Approximate values: calculated results with some random noise added.

Question: For Cu as an interstitial at the interface of In0.5Al0.5As on InP(001) (1.43×10¹⁴ per cm²), what is the E(solute at interface) − E(solute in bulk InP) in approximate r²SCAN? Answer: 0.0 eV.
The short answer is that the approximate r²SCAN E(solute at interface) − E(solute in bulk Si0.75Ge0.25) for Se incorporated on Ge or Si sites at the boundary between the Si0.75Ge0.25 layer and the underlying Si(110) (1.19×10¹⁴/cm²) (remark: the alloy is an ordered stand-in) is 0.03 eV.
For boron sitting on aluminum or gallium sites where the AlAs layer meets the underlying GaAs(001) (0.78×10¹⁴/cm²), the E(solute at interface) − E(solute in bulk GaAs) expected from approximate r²SCAN is about 0.0 eV.
Note on Sn incorporated on Ge or Si sites at the boundary between the Ge layer and the underlying Si(001) (0.84×10¹⁴/cm²): impurity energy at the interface relative to the Si interior with approximate r²SCAN is -0.03 eV.
Approximate r²SCAN predicts the impurity energy at the interface relative to the Ge interior for the H interstitial at the interface between GaAs and the Ge(001) substrate (1.55×10¹⁴/cm²) (remark: another sort of site lies lower) to be about -0.1 eV.
